Approximate values from a learned model for known or invented materials.

ML-r²SCAN+rVV10 with HSE06 band edges run on Al4Cd2As2Se3S2 in C2, Si on Al's site (remark: further charges may be stable) finished: transition level above valence band (+1/0) = 2.4 eV
ML-DFT (r2SCAN) run on Mn2Fe3Al in Cmmm, Al and Mn on each other's sites, charge: 0 finished: energy to exchange two nearby atoms = -0.1 eV
ML-DFT (r2SCAN) run on (121) HfMo3 surface in Immm finished: surface energy = 2.9 J/m²
ML-r²SCAN+rVV10 run on CuPd(110) bonded to Ta-ended Ta2B(001) (CuAl2 structure) (remark: this method failed a lab check) finished: work of separation = 4.8 J/m²
ML-DFT (r2SCAN) run on (112) Zr2TiO6 surface in I41/amd, from the bulk band edges finished: ionization energy = 7.4 eV
ML-HSE06 on a learned potential's paths run on Cs6CaS4 in P63mc, interstitial cesium diffusion, ion charge: 1, path: the easiest finished: migration barrier = 0.2 eV
ML-hybrid DFT (HSE06) run on LiTl2MgCl5 in Cmc21 finished: electronic permittivity = 3.5
ML-r²SCAN+rVV10 with HSE06 band edges run on Fe(110)–1L-ZrNCl interface (remark: this method failed a lab check) finished: electron barrier = 0.1 eV
an ML model of the study of adsorption in HSE06+D4 (starting from r²SCAN's structures) run on Ba3Sr3In6B2Pd2 in P-6m2, (11-21) surface finished: adsorption energy of O by HSE06+D4 = -1.9 eV
ML-DFT (r2SCAN) run on La3ScSi8Os8 in I4/mmm finished: plasma frequency = 3.4 eV
ML-r²SCAN+rVV10 with HSE06 band edges run on Cmcm VB(010) on R-3c Al2O3(01-12), fit 4 (remark: this method failed a lab check) finished: electron barrier = 3.4 eV
ML-DD-RSH-CAM run on Ba3SrNb2O9 in P-3m1, Li_Nb (remark: further charges may be stable) finished: transition level above valence band (0/-1) = 2.2 eV
ML-r²SCAN+rVV10 with HSE06 band edges run on ordered CdSe0.25S0.75 in R3m, In_Cd (remark: further charges may be stable) finished: transition level above valence band (+1/0) = 1.7 eV
ML-hybrid DFT (HSE06) run on Li8Al6HSi6O26Cl in P1 finished: predicted band gap = 5.6 eV
ML-DFT (r2SCAN) run on Co79Zr21 glass (remark: a learned potential made the glass) finished: density = 8.3 g/cm³
ML-r²SCAN+rVV10 run on amorphous Bi2O3-TeO2 (molar ratio 61.3:38.7) (remark: a learned potential made the glass) finished: density = 7.8 g/cm³